ML estimates (not simulated directly):

ML-r2SCAN+rVV10 predicts that Ga2 In1 N7 Si2 (Cmc2_1, #36) has a mean lattice thermal conductivity with one isotope of each element at 300 K by the Boltzmann equation in r2SCAN of 20 W/(m K).

ML-DFT-r2SCAN gives LaIn6GaP8 (P-4m2) a mean lattice thermal conductivity with one isotope of each element at 300 K by the Boltzmann equation in r2SCAN of 15 W/(m K).

ML-r2SCAN+U predicts that the calcium manganese hafnium oxide CaMn2HfO6 (P-42c, #112) (at a temperature of 300 K) has an isotopically pure lattice thermal conductivity of 4 W/(m K).

ML-DFT-r2SCAN predicts that the osmium arsenide OsAs4 (P2_1/c, #14) (temperature: 300) has a mean lattice thermal conductivity with one isotope of each element at 300 K by the Boltzmann equation in r2SCAN of 15 W/(m K).

ML-r2SCAN+U predicts that the magnesium iron ytterbium oxide MgFeYbO4 (Imma, #74) (at a temperature of 300 K) has an isotopically pure lattice thermal conductivity of 14 W/(m K).

ML-DFT-r2SCAN gives Ba2 Ca2 Cd1 Hg1 Sb4 (C2/m, #12) a mean lattice thermal conductivity with one isotope of each element at 300 K by the Boltzmann equation in r2SCAN of 0.7 W/(m K).

ML-DFT-r2SCAN gives the calcium molybdenum oxide Ca3MoO6 (R-3, #148) (temperature: 300) a mean lattice thermal conductivity with one isotope of each element at 300 K by the Boltzmann equation in r2SCAN of 7 W/(m K).

ML-DFT-r2SCAN predicts that Ga4 O3 S6 Y2 (P4_2/m, #84) (at a temperature of 300 K) has an isotopically pure lattice thermal conductivity of 4 W/(m K).

ML-DFT-r2SCAN predicts that K3 Sb1 Se1 Te3 (R3m, #160) has a mean lattice thermal conductivity with one isotope of each element at 300 K by the Boltzmann equation in r2SCAN of 0.31 W/(m K).

ML-r2SCAN+rVV10 gives the barium titanium telluride Ba3TiTe5 (I4/mcm, #140) (at a temperature of 300 K) an isotopically pure lattice thermal conductivity of 0.5 W/(m K).

ML-r2SCAN+U predicts that Ba1 O6 S1 Te1 (C2/c, #15) (at a temperature of 300 K) has an isotopically pure lattice thermal conductivity of 1.5 W/(m K).

ML-r2SCAN+U gives Co2 Mg2 O9 Sb2 (P-3c1, #165) (at a temperature of 300 K) an isotopically pure lattice thermal conductivity of 9 W/(m K).

ML-DFT-r2SCAN gives the ytterbium tantalum oxide YbTaO4 (C2/c, #15) (at a temperature of 300 K) an isotopically pure lattice thermal conductivity of 6 W/(m K).

ML-DFT-r2SCAN gives La3Lu2Ga3O12 (Ia-3d) (temperature: 300) a mean lattice thermal conductivity with one isotope of each element at 300 K by the Boltzmann equation in r2SCAN of 7 W/(m K).

ML-DFT-r2SCAN gives the magnesium lead oxide Mg2Pb3O8 (P6_3mc, #186) (at a temperature of 300 K) an isotopically pure lattice thermal conductivity of 5 W/(m K).

ML-r2SCAN+rVV10 predicts that the potassium rhenium chloride K2ReCl6 (Fm-3m, #225) (at a temperature of 300 K) has an isotopically pure lattice thermal conductivity of 0.7 W/(m K).

ML-DFT-r2SCAN predicts that Sr3ZrZn3As2O13 (C2221) (at 300 K) has an isotopically pure lattice thermal conductivity of 2.0 W/(m K).

ML-DFT-r2SCAN predicts that O1 S4 Sr5 (I-4m2, #119) (at a temperature of 300 K) has an isotopically pure lattice thermal conductivity of 4 W/(m K).

ML-DFT-r2SCAN gives the potassium sodium rhenium hydride KNaReH9 (Pnma, #62) (at a temperature of 300 K) an isotopically pure lattice thermal conductivity of 1.6 W/(m K).

ML-DFT-r2SCAN predicts that Sc2Pt2O7 (P2/c) (at 300 K) has an isotopically pure lattice thermal conductivity of 12 W/(m K).

ML-DFT-r2SCAN gives O4 Sn5 Te1 (Pnma, #62) a mean lattice thermal conductivity with one isotope of each element at 300 K by the Boltzmann equation in r2SCAN of 1.6 W/(m K).

ML-r2SCAN+U predicts that the tantalum iron oxide Ta3FeO7 (P-1, #2) (at a temperature of 300 K) has an isotopically pure lattice thermal conductivity of 5 W/(m K).

ML-DFT-r2SCAN gives La3Tc2SnBiPdO16 (P21/c) (at 300 K) an isotopically pure lattice thermal conductivity of 1.8 W/(m K).

ML-DFT-r2SCAN gives Li2 O7 Pb1 Rb2 Se1 (P-1, #2) (at a temperature of 300 K) an isotopically pure lattice thermal conductivity of 1.3 W/(m K).